CsGaTe2 in P63mc, Ga migration by the vacancy mechanism, charge: 1, path: the easiest by ML-HSE06 on a learned potential's paths -> diffusion barrier 0.78 eV